Properties predicted by machine learning for possibly hypothetical materials

Crystal	Space group	System	Method	Remark	Result
BiSbCl8 (100)	P2_1/c, No. 14	-	ML-r2SCAN+rVV10	-	surface energy 0.1 J/m^2
CdTe/Mg0.8125Cd0.1875Te interface, strained to CdTe (001)	-	-	ML-HSE06 + spin-orbit coupling	this method failed a lab check	valence band offset (CdTe relative to Cd0.1875Mg0.8125Te) 0.5 eV
Rb3AgPb2O6	C2/m	-	ML-HSE06 hybrid DFT	-	estimated VBM–CBM gap 1.2 eV
P-S-Zn-Se glass (39 at.% S, 14 at.% Zn and 6 at.% Se, balance P)	-	-	ML-r2SCAN+rVV10	a learned potential made the glass	formation energy -0.2 eV atom⁻¹
1L-WSe2–a-Hf0.6Ti0.4O2 interface	-	-	ML-r2SCAN with hybrid band edges	a learned potential made the glass; this method failed a lab check	conduction band discontinuity (barrier for electrons) 0.5 eV
Mn3Ti3S8	R-3m, No. 166	-	ML-r2SCAN meta-GGA	-	plasma energy 1.3 eV
Cu2V3C (11-20)	R-3m, No. 166	-	ML-DFT (PBEsol)	-	work function φ 4.0 eV
Y3TaO7	Cmcm, No. 63	-	ML-r2SCANh	without LO-TO splitting	maximum zone-center phonon frequency (no LO-TO splitting) 884 1/cm
Te-Hf-O glass (cation ratio Te:Hf = 55:45)	-	-	ML-r2SCAN+rVV10	a learned potential made the glass	density ρ 6.8 g cm⁻³
SiGe–a-P2Si2O9 interface	-	-	ML-r2SCAN with hybrid band edges	a learned potential made the glass; this method failed a lab check	conduction band discontinuity (barrier for electrons) 3.8 eV
SiCaON glass (28.6 at.% Si, 10.6 at.% Ca, 46.8 at.% O and 14 at.% N)	-	-	ML-r2SCAN with HSE06's shift	a learned potential made the glass; this method failed a lab check	estimated Tauc gap 5.6 eV
NbPt/a-HfSiO4 stack	-	-	ML-r2SCAN meta-GGA	a learned potential made the glass; this method failed a lab check	effective work function (EWF) 4.4 eV
film of F-43m SiC(110) on Fm-3m K2O(111)	-	-	ML-r2SCAN+rVV10 with HSE06 band edges	-	valence band offset (SiC relative to K2O) -0.9 eV
Zn3BeO4	R3m	-	ML-r2SCAN+rVV10, quasi-harmonic to first order	-	r²SCAN orientation-averaged coefficient of linear thermal expansion at 300 K 4 ppm/K
Pnma SrSnO3(010) on a Pm-3n Nb3Pt(110) substrate	-	-	ML-r2SCAN+rVV10	this method failed a lab check	work of separation W_sep 4.1 J/m^2
Fe9Co2N3	P4/nmm, No. 129	-	ML-r2SCAN meta-GGA	-	α_V/3 at 300 K 10 ppm/K
As-S-Si glass (43 at.% S and 7 at.% Si, balance As)	-	-	ML-r2SCAN+D3	a learned potential made the glass	formation energy -0.1 eV atom⁻¹
As-Te-Se-S glass (34 at.% Te, 19 at.% Se and 5 at.% S, balance As)	-	-	ML-r2SCAN+D3	a learned potential made the glass	estimated E_g excluding tail states 1.2 eV
OPd6Si2	P4/mmm	-	ML-r2SCAN meta-GGA	-	plasma energy 3.8 eV
P63/mmc Dy(10-10) on I4/mmm Pr2O2Te(103)	-	-	ML-r2SCAN+rVV10	this method failed a lab check	work of separation W_sep 1.5 J/m^2
Mg36TaFe3PtW17	Cmmm, No. 65	-	ML-r2SCAN meta-GGA	-	shear elastic modulus 44 GPa
Ta8FeCoSi3 (2-1-11)	P-3, No. 147	-	ML-r2SCAN meta-GGA	-	surface energy 2.7 J/m^2
MgZnO2	Pmc2_1, No. 26	point defect N_O	ML-HSE06 hybrid DFT	further charges may be stable	(0/-) CTL above the VBM 2.3 eV
K8HfZr3Nb4Sb16	I4/m, No. 87	-	ML-r2SCAN meta-GGA	-	plasma energy 1.6 eV
film of Pnma GeSe(100) on P6_3/mmc GaSe(0001)	-	-	ML-r2SCAN+rVV10 with HSE06 band edges	-	valence band offset (GeSe relative to GaSe) 0.6 eV
V5Ni2GeO9 (010)	Cc, No. 9	from the bulk band edges	ML-r2SCAN meta-GGA	-	E_vac − E_VBM 3.8 eV
SrZrSi2O7	P21/c	(10-1) surface, from the bulk band edges	ML-HSE06 hybrid DFT	-	E_vac − E_VBM 8.1 eV
Sr2Ca2P2S	I4/mmm	-	ML-r2SCAN and r2SCAN+rVV10	-	static k value 27
Ti6Mn5V	Immm	-	ML-r2SCAN meta-GGA	-	plasma energy 3.7 eV
La8Ru3Rh	Cm, No. 8	-	ML-r2SCAN meta-GGA	-	shear elastic modulus 12 GPa
LiMgTi2VC2O3	R3m, No. 160	point defect v_Ti (q = 0), Ti-rich growth conditions	ML-r2SCAN meta-GGA	-	defect formation energy 4.6 eV
CoSi/AlGaN2(10-10) Schottky contact	-	-	ML-r2SCAN with HSE06 band edges	this method failed a lab check	n-type Schottky barrier 1.6 eV